Estimated by a model fitted to DFT

* zinc-blende SiGe (F-43m), single B atom replacing Ge adjacent to the Bi-on-Si substitution, an ordered alloy: ML-estimated HSE06 complex binding energy with E_F at the valence band's top 0.59 eV
* α-quartz SiO2, nearest-neighbour configuration of the Na_i defect and one Na atom in an interstitial position: ML-predicted HSE06 neutral-state association energy 3.46 eV